# A fitted model's guesses for known or invented materials (not first-principles results)

ML-r²SCAN run on Se4Ti7 (space group C2221) finished: bulk modulus B_0 = 112 GPa
ML-r2SCAN+rVV10 with HSE06 band edges run on In (101) on rutile-structured MgF2 (101) finished: barrier height Φ_Bn = 2.68 eV
ML-r²SCAN run on CrIr deposited on a-HfO2, with 4.5 interfacial O atoms per nm² (remark: a learned potential made the glass; this method failed a lab check) finished: effective work function = 4.83 eV
ML-r²SCAN run on Ti (space group P6/mmm), dilute-limit C incorporation finished: heat of solution with respect to the pure elemental solute = -0.22 eV
ML-r²SCAN run on AlGaN2 (0001) with a TaMoN overlayer finished: interface energy E_int = -0.27 J/m^2
an ML model of the study of a defect (r2SCAN+rVV10, against HSE06's band edges, with one trapped carrier's self-interaction removed) run on NaSe2Y (space group C2/m), N on the Se site (N_{Se}) (remark: further charges may be stable) finished: defect formation energy at mid-gap under the most favorable growth conditions = 1.16 eV
ML-r2SCAN+U run on Be4MgO5 (space group Pmn21) finished: bulk modulus B_0 = 191 GPa
ML-r2SCAN+rVV10 run on 1L MoSSe (Se side down) on a Pb (111) electrode finished: unrelaxed work of adhesion = 0.42 J/m^2
ML-r2SCAN+rVV10 run on Fe (110) on matlockite-structured LaOCl (001) (remark: this method failed a lab check) finished: W_sep = 0.65 J/m^2
ML-r2SCAN+rVV10 run on Sc3RhO6 (space group R-3) finished: enthalpy of formation = -3.15 eV atom⁻¹
ML-r2SCAN with HSE06 band edges run on SiGe (110) with an YPd3 overlayer (remark: this method failed a lab check) finished: barrier height Φ_Bn = 0.73 eV
ML-r2SCAN, quasi-harmonic to first order run on Ir4NiSc5 (space group P4/mmm) finished: average linear CTE at 300 K (r2SCAN) = 8.6 ×10⁻⁶ K⁻¹
ML-r2SCAN+rVV10 run on amorphous Sn64In19Si12W5 oxide (remark: a learned potential made the glass) finished: formation energy per atom (E_form) = -1.90 eV atom⁻¹
ML-r2SCAN+rVV10 run on amorphous 48.8Ga2O3-40ZrO2-11.2Bi2O3 (mol%) (remark: a learned potential made the glass) finished: formation energy per atom (E_form) = -2.39 eV atom⁻¹
ML-r²SCAN run on a-Si0.63Ti0.37O1.581N0.279 (remark: a learned potential made the glass) finished: formation energy per atom (ΔE_f) = -2.63 eV atom⁻¹
ML-r²SCAN run on AuBiMg2 (space group P4/mmm) finished: enthalpy of formation = -0.31 eV atom⁻¹
ML-r²SCAN run on LiLuS2 (space group R-3m), for T = 300 K finished: κ_lat without phonon-isotope scattering = 3.15 W m⁻¹ K⁻¹
an ML model of the study of adsorption in HSE06+D4 (starting from r2SCAN's structures) run on (001) TaZn2 surface (space group I4/mmm) finished: HSE06-D4 E_ad of H = -0.24 eV
ML-r²SCAN run on GaLi3Sc2Se6 (space group R-3c) finished: bulk modulus B_0 = 51.1 GPa
ML-r2SCAN+rVV10 run on Hg7Nb24PdTe32 (space group P2) finished: predicted band-gap energy = 0.00 eV
ML-r²SCAN run on (100) Ag2BeGeS4 surface (space group Pna21) finished: specific surface energy = 0.34 J/m^2
ML-r2SCAN+rVV10 run on amorphous 67B2O3-33Al2O3 (mol%) (remark: a learned potential made the glass) finished: formation energy per atom (E_form) = -2.73 eV atom⁻¹
ML-HSE run on Ag3Cu2GeNiPd (space group I4/mmm) finished: predicted band-gap energy = 0.00 eV
ML-r2SCAN+rVV10 run on CaSnTe2 (space group P4/nmm) finished: m_h* = 0.123 m₀
ML-r²SCAN run on a-Hf16In13Se71 (remark: a learned potential made the glass) finished: ε_s = 16.9
ML-r²SCAN run on barium in aluminum at 550 K finished: intergranular segregation free energy = -2.25 eV
ML-r²SCAN run on (001) S3TmY surface (space group Pnma), from the bulk band edges (remark: 4f levels left out) finished: ionization potential = 6.00 eV
ML-HSE run on Ge3P4 (space group P-43m), (210) surface, from the bulk band edges finished: ionization potential = 5.31 eV
ML-r2SCAN+rVV10 run on a-Ti0.82Hf0.1Mg0.08O0.591N0.886 (remark: a learned potential made the glass) finished: E = 161 GPa
ML-r2SCAN+rVV10 run on LaOCl (space group P4/nmm), at 300 K finished: κ_lat without phonon-isotope scattering = 6.3 W m⁻¹ K⁻¹
ML-r2SCAN with HSE06's shift run on amorphous P75Lu25 oxide (remark: a learned potential made the glass; this method failed a lab check) finished: predicted Tauc-plot optical bandgap = 7.27 eV
an ML model of a dielectric-dependent hybrid + spin-orbit coupling run on La0.5Bi0.5Ga0.75Sc0.25O3/CaSnO3 grown on SrHfO3(001) (remark: this method failed a lab check) finished: conduction-band offset (CaSnO3 minus La0.5Bi0.5Ga0.75Sc0.25O3) = -0.73 eV